# Learned estimates of DFT results for possibly hypothetical materials (not first-principles results)

## ML BiOCl/Os(0001) interface
ML-r2SCAN+rVV10 results
unrelaxed work of separation W_sep: 0.5 J/m^2

## monolayer GaSe on Fe(110)
ML-r2SCAN+rVV10 results
unrelaxed work of separation W_sep: 1.1 J/m^2

## ML ZrSe2/HfTe2 interface
ML-r2SCAN+rVV10 results
unrelaxed work of separation W_sep: 0.2 J/m^2

## ML PdS2/CoSi2(111) interface
ML-r2SCAN+rVV10 results
unrelaxed work of separation W_sep: 1.1 J/m^2

## ML PtS2/Zn(10-10) interface
ML-r2SCAN+rVV10 results
unrelaxed work of separation W_sep: 0.5 J/m^2

## ML α-In2Se3 (tetrahedral In down)/VS2 interface
ML-r2SCAN+rVV10 results
unrelaxed work of separation W_sep: 0.2 J/m^2

## ML SnS/Zn(0001) interface
ML-r2SCAN+rVV10 results
unrelaxed work of separation W_sep: 0.5 J/m^2

## ML SnSe2/TiSe2 interface
ML-r2SCAN+rVV10 results
unrelaxed work of separation W_sep: 0.2 J/m^2

## ML ZrNCl/Cd(0001) interface
ML-r2SCAN+rVV10 results
unrelaxed work of separation W_sep: 0.4 J/m^2

## monolayer ZrSe3 on ZrSiTe
ML-r2SCAN+rVV10 results
unrelaxed work of separation W_sep: 0.3 J/m^2

## ML phosphorene/AuAl2(111) interface
ML-r2SCAN+rVV10 results
unrelaxed work of separation W_sep: 1.0 J/m^2

## monolayer PdS2 on Sb(0001)
ML-r2SCAN+rVV10 results
unrelaxed work of separation W_sep: 0.3 J/m^2

## monolayer α-In2Se3 (tetrahedral In down) on Au(110)
ML-r2SCAN+rVV10 results
unrelaxed work of separation W_sep: 0.6 J/m^2

## ML MoS2/TiS2 interface
ML-r2SCAN+rVV10 results
unrelaxed work of separation W_sep: 0.3 J/m^2

## ML GeS/VSe2 interface
ML-r2SCAN+rVV10 results
unrelaxed work of separation W_sep: 0.3 J/m^2

## monolayer MoS2 on Ru(11-20)
ML-r2SCAN+rVV10 results
unrelaxed work of separation W_sep: 2.3 J/m^2

## monolayer GaSe on NbS2
ML-r2SCAN+rVV10 results
unrelaxed work of separation W_sep: 0.3 J/m^2

## ML MoS2/In(101) interface
ML-r2SCAN+rVV10 results
unrelaxed work of separation W_sep: 0.5 J/m^2

## ML GeS/PdTe2 interface
ML-r2SCAN+rVV10 results
unrelaxed work of separation W_sep: 0.3 J/m^2

## ML WSSe (Se side down)/Os(0001) interface
ML-r2SCAN+rVV10 results
unrelaxed work of separation W_sep: 1.2 J/m^2

## ML PdSe2/Al(111) interface
ML-r2SCAN+rVV10 results
unrelaxed work of separation W_sep: 2.3 J/m^2

## ML GaTe/AuIn2(111) interface
ML-r2SCAN+rVV10 results
unrelaxed work of separation W_sep: 0.3 J/m^2

## ML HfS2/Os(0001) interface
ML-r2SCAN+rVV10 results
unrelaxed work of separation W_sep: 1.4 J/m^2

## monolayer PtSe2 on TaSe2
ML-r2SCAN+rVV10 results
unrelaxed work of separation W_sep: 0.3 J/m^2

## ML HfSe2/Ti2CCl2 interface
ML-r2SCAN+rVV10 results
unrelaxed work of separation W_sep: 0.2 J/m^2

## ML SnO/As(0001) interface
ML-r2SCAN+rVV10 results
unrelaxed work of separation W_sep: 0.2 J/m^2

## ML antimonene/Mo(110) interface
ML-r2SCAN+rVV10 results
unrelaxed work of separation W_sep: 1.8 J/m^2

## ML SnSe/Cu(111) interface
ML-r2SCAN+rVV10 results
unrelaxed work of separation W_sep: 1.1 J/m^2

## ML ZrS3/Au(100) interface
ML-r2SCAN+rVV10 results
unrelaxed work of separation W_sep: 0.6 J/m^2

## ML InSe/NiSi2(111) interface
ML-r2SCAN+rVV10 results
unrelaxed work of separation W_sep: 0.3 J/m^2

## ML ZrS2/HfN(100) interface
ML-r2SCAN+rVV10 results
unrelaxed work of separation W_sep: 2.2 J/m^2

## ML MoSSe (Se side down)/RhTe2 interface
ML-r2SCAN+rVV10 results
unrelaxed work of separation W_sep: 0.3 J/m^2